Q: What does ML-r2SCAN+rVV10 shifted to the HSE06 gap give for BaSeS3 (Pnma)?
A: The zero-frequency electronic refractive index is 2.5.

Q: What does ML-r2SCAN shifted to the HSE06 gap with spin–orbit coupling give for BiY2BO6 (C2/c)?
A: The zero-frequency electronic refractive index is 2.1.

Q: What does ML-r2SCAN shifted to the HSE06 gap give for YTaO4 (yttrium orthotantalate) (C2/c)?
A: The zero-frequency electronic refractive index is 2.0.

Task: estimate the ML-r2SCAN+rVV10 shifted to the HSE06 gap result for HfFeI6 (P-31c).
Answer: zero-frequency electronic refractive index 2.3

Task: estimate the ML-r2SCAN+U shifted to the HSE06 gap result for Cu3GeNb3O11 (R-3c).
Answer: zero-frequency electronic refractive index 2.6

Q: What does ML-r2SCAN shifted to the HSE06 gap give for Li2ZnP2Pd2S9 (C2)?
A: The zero-frequency electronic refractive index is 2.4.

Q: What does ML-r2SCAN+rVV10 shifted to the HSE06 gap give for Gd2CaTe4 (Pnma)?
A: The zero-frequency electronic refractive index is 2.8.

Task: estimate the ML-r2SCAN+rVV10 shifted to the HSE06 gap result for Ba2GeS4 (P2_1/m).
Answer: zero-frequency electronic refractive index 2.2

Task: estimate the ML-r2SCAN+rVV10 shifted to the HSE06 gap result for InTl2KBr6 (R-3).
Answer: zero-frequency electronic refractive index 1.9

Task: estimate the ML-r2SCAN+rVV10 shifted to the HSE06 gap result for SnHfS4 (C2/m).
Answer: zero-frequency electronic refractive index 2.8

Task: estimate the ML-r2SCAN+U shifted to the HSE06 gap result for ZnMg3Y8Ca5O21 (I4/m).
Answer: zero-frequency electronic refractive index 1.9

Q: What does ML-r2SCAN+U+rVV10 shifted to the HSE06 gap give for MnFr2Br4Cl2 (I4/mmm)?
A: The zero-frequency electronic refractive index is 2.2.

Task: estimate the ML-r2SCAN+rVV10 shifted to the HSE06 gap result for RuHF4 (P2_12_12_1).
Answer: zero-frequency electronic refractive index 1.8

Task: estimate the ML-r2SCAN shifted to the HSE06 gap result for LaSnF5 (Immm).
Answer: zero-frequency electronic refractive index 1.59

Q: What does ML-r2SCAN shifted to the HSE06 gap give for CrSi17N24 (Pm)?
A: The zero-frequency electronic refractive index is 2.0.

Task: estimate the ML-r2SCAN+rVV10 shifted to the HSE06 gap result for P6H14N4O8S2 (Cc).
Answer: zero-frequency electronic refractive index 1.7